Estimates, from a fitted model

Columns: ML-estimated enthalpy of formation [eV/atom]; ML-estimated highest phonon frequency [cm-1]
RbHfO3 = -3.01 619
OMo$_8$ = -0.22 419
NbAl$_{1.46}$Cu$_{0.54}$ = -0.45 446
Te$_2$Sn = -0.21 173
AsI7 = -0.05 237
La$_5$O$_3$ = -2.36 315
AuN2 = 0.62 1560
LaBi(AsO$_4$)$_2$ = -2.04 851
Zn$_{0.57}$Fe$_{0.43}$O (Fm$\bar{3}$m) = -1.63 446
Ba2OCl3 = -2.78 435
K$_2$Al$_3$HgBr$_9$Cl$_4$ = -1.52 498
LaO = -3.13 304
Co2TeNi = -0.08 269
AlRu$_2$ = -0.31 340
TbZn$_4$ = -0.38 231
EuP6O10 = -2.27 1195
Na$_6$Tl$_2$Cr$_{13}$S$_{28}$ = -0.95 396
Na$_3$SBr$_{0.45}$I$_{0.55}$ = -1.39 263
O3Ti = -2.49 998
H$_2$Se = -0.06 3077
SnIn$_2$ = -0.04 106
GdK$_3$Br$_6$ = -2.10 190
ZrF$_2$ = -3.28 472
C4Sn = 0.64 1210